Task: estimate the ML-HSE06 result for the (0 0 1) facet of stannite CZTS (from the bulk band edges).
Answer: E<sub>vac</sub> − E<sub>VBM</sub> 5.35 eV

Task: estimate the ML-r2SCAN result for the (2 1 0) facet of Na<sub>2</sub>OsF<sub>7</sub> (Pnma, no. 62) (from the bulk band edges).
Answer: E<sub>vac</sub> − E<sub>VBM</sub> 7.64 eV

Q: What does ML-r2SCAN+U give for the (0 1 0) facet of LuVO<sub>3</sub> (P2<sub>1</sub>/m, no. 11) (from the bulk band edges)?
A: The E<sub>vac</sub> − E<sub>VBM</sub> is 4.54 eV.

Task: estimate the ML-r2SCAN result for the (1 0 0) facet of cobalt diphosphide (CoP<sub>2</sub>) (P2<sub>1</sub>/c, no. 14) (from the bulk band edges).
Answer: E<sub>vac</sub> − E<sub>VBM</sub> 5.32 eV

Q: What does ML-HSE06 give for the (0 0 1) facet of GeAs<sub>4</sub>OsRh (P-1, no. 2) (from the bulk band edges)?
A: The E<sub>vac</sub> − E<sub>VBM</sub> is 5.17 eV.

Q: What does ML-HSE06 give for the (0 1 0) facet of Rb<sub>2</sub>LiDyCl<sub>6</sub> (P1, no. 1) (from the bulk band edges) (remark: 4f levels left out)?
A: The E<sub>vac</sub> − E<sub>VBM</sub> is 8.09 eV.

Task: estimate the ML-r2SCAN+rVV10 result for the (10-2) surface of C4H4N4O2Mn (P21/c) (from the bulk band edges).
Answer: E<sub>vac</sub> − E<sub>VBM</sub> 5.13 eV

Q: What does ML-r2SCAN give for the (1 0 0) facet of titanyl sulfate (TiO(SO<sub>4</sub>)) (C2/c, no. 15) (from the bulk band edges)?
A: The E<sub>vac</sub> − E<sub>VBM</sub> is 8.72 eV.

Q: What does ML-HSE06 give for the (1 1 -1) facet of tin(II) chloride fluoride (SnClF) (P2<sub>1</sub>/c, no. 14) (from the bulk band edges)?
A: The E<sub>vac</sub> − E<sub>VBM</sub> is 6.63 eV.

Task: estimate the ML-HSE06 result for the (131) surface of ErBiCl6 (Amm2) (from the bulk band edges) (remark: 4f levels left out).
Answer: E<sub>vac</sub> − E<sub>VBM</sub> 8.24 eV

Q: What does ML-r2SCAN+U give for the (3 1 0) facet of CsVF<sub>5</sub> (C2/c, no. 15) (from the bulk band edges)?
A: The E<sub>vac</sub> − E<sub>VBM</sub> is 6.86 eV.

Task: estimate the ML-r2SCAN result for the (0 1 0) facet of Mg<sub>2</sub>GaNbN<sub>4</sub> (Pmn2<sub>1</sub>, no. 31) (from the bulk band edges).
Answer: E<sub>vac</sub> − E<sub>VBM</sub> 5.16 eV

Task: estimate the ML-HSE06 result for the (01-12) surface of Li3NbO3 (R-3) (from the bulk band edges).
Answer: E<sub>vac</sub> − E<sub>VBM</sub> 2.66 eV

Q: What does ML-HSE06 give for the (001) surface of Cs5AgO2Te (P4/mmm) (from the bulk band edges)?
A: The E<sub>vac</sub> − E<sub>VBM</sub> is 2.52 eV.

Q: What does ML-r2SCAN+rVV10 give for the (0 1 0) facet of Rb<sub>10</sub>Nb<sub>5</sub>Tl<sub>5</sub>Se<sub>8</sub>S<sub>12</sub> (Fddd, no. 70) (from the bulk band edges)?
A: The E<sub>vac</sub> − E<sub>VBM</sub> is 4.81 eV.

Q: What does ML-HSE06 give for the (1 1 3) facet of NdCdPO (P4/nmm, no. 129) (from the bulk band edges) (remark: 4f levels left out)?
A: The E<sub>vac</sub> − E<sub>VBM</sub> is 4.39 eV.

Q: What does ML-r2SCAN give for the (11-2) surface of Zr2O(VO4)2 (C2/m) (from the bulk band edges)?
A: The E<sub>vac</sub> − E<sub>VBM</sub> is 7.79 eV.

Task: estimate the ML-HSE06 result for the (01-12) facet of BaZn(TiO<sub>3</sub>)<sub>2</sub> (R-3, no. 148) (from the bulk band edges).
Answer: E<sub>vac</sub> − E<sub>VBM</sub> 7.07 eV

Task: estimate the ML-HSE06 result for the (1 1 0) facet of LaIn<sub>3</sub>O<sub>6</sub> (Cmcm, no. 63) (from the bulk band edges).
Answer: E<sub>vac</sub> − E<sub>VBM</sub> 6.69 eV

Task: estimate the ML-HSE06 result for the (1 0 0) facet of Fe<sub>2</sub>AlCrO<sub>6</sub> (Pna2<sub>1</sub>, no. 33) (from the bulk band edges).
Answer: E<sub>vac</sub> − E<sub>VBM</sub> 7.09 eV

Q: What does ML-r2SCAN give for the (0 1 0) facet of BaFeO<sub>2</sub>Br (Cmcm, no. 63) (from the bulk band edges)?
A: The E<sub>vac</sub> − E<sub>VBM</sub> is 6.20 eV.

Task: estimate the ML-HSE06 result for the (001) surface of Ru2PdO4 (P4/ncc) (from the bulk band edges).
Answer: E<sub>vac</sub> − E<sub>VBM</sub> 5.76 eV

Q: What does ML-HSE06 give for the (1-10) surface of C7H7BBr2O4 (P-1) (from the bulk band edges)?
A: The E<sub>vac</sub> − E<sub>VBM</sub> is 6.57 eV.

Q: What does ML-r2SCAN give for the (1 0 0) facet of Ag<sub>3</sub>(AsO<sub>3</sub>)<sub>2</sub>(As<sub>3</sub>) (Aem2, no. 39) (from the bulk band edges)?
A: The E<sub>vac</sub> − E<sub>VBM</sub> is 5.39 eV.